Machine-learning estimates, not calculations

ML-r2SCAN+rVV10 predicts that monoclinic MgV₂O₆ (001) covered by B2 HoRh (110) (remark: this method failed a lab check: work of separation) has a work of interfacial separation of 2.1 J/m².

ML-r2SCAN+rVV10 gives TaN (101̄1) (P6̄m2) covered by L12 ScRh₃ (100) a work of interfacial separation of 5.1 J/m².

ML-r2SCAN+rVV10 predicts that trigonal Te (101̄0) covered by tetragonal Ba₂Nb₅O₉ (001) (remark: this method failed a lab check: work of separation) has a work of interfacial separation of 0.9 J/m².

ML-r2SCAN+rVV10 predicts that cubic MnO (100) covered by hcp Er (0001) (remark: this method failed a lab check: work of separation) has a work of interfacial separation of 2.2 J/m².

ML-r2SCAN+rVV10 gives trigonal Ta₂C (0001) covered by hexagonal TiB₂ (0001) a work of interfacial separation of 7.8 J/m².

ML-r2SCAN+rVV10 predicts that orthorhombic ScGe₂ (010) covered by rhombohedral Y₂C (101̄4) has a work of interfacial separation of 3.1 J/m².

ML-r2SCAN+rVV10 predicts that β-Mn-type Mo₃Al₂C (100) covered by orthorhombic ScSi (001) has a work of interfacial separation of 3.1 J/m².

ML-r2SCAN+rVV10 predicts that CsCl-type YbPd (111) covered by cubic MgAu (111) has a work of interfacial separation of 3 J/m².

ML-r2SCAN+rVV10 predicts that cubic Li₃Sb (110) covered by cubic ZnS (110) has a work of interfacial separation of 0.7 J/m².

ML-r2SCAN+rVV10 predicts that cubic RbGeI₃ (100) covered by cubic TiC (100) (remark: this method failed a lab check: work of separation) has a work of interfacial separation of 0.4 J/m².

ML-r2SCAN+rVV10 gives tetragonal MgSiAs₂ (101) covered by orthorhombic SiSe₂ (010) a work of interfacial separation of 0.3 J/m².

ML-r2SCAN+rVV10 predicts that Fm-3m Au(111) on R-3 BaSnF6(01-12) (remark: this method failed a lab check: work of separation) has a work of interfacial separation of 0.4 J/m².

ML-r2SCAN+rVV10 gives tetragonal MgF₂ (101) covered by orthorhombic BaPd (010) (remark: this method failed a lab check: work of separation) a work of interfacial separation of 0.5 J/m².

ML-r2SCAN+rVV10 gives NiAl(110) on CoSi(110) (FeSi structure) (remark: this method has passed no lab check, and failed one on pairs that react) a work of separation (WoS) of 2.8 J/m².

ML-r2SCAN+rVV10 predicts that hexagonal GaN (0001)A covered by rhombohedral ScCl₃ (0001) has a work of interfacial separation of 1 J/m².

ML-r2SCAN+rVV10 predicts that Im-3m Na(111) on Pm-3m BaSnO3(110) (remark: this method failed a lab check: work of separation) has a work of interfacial separation of 1.4 J/m².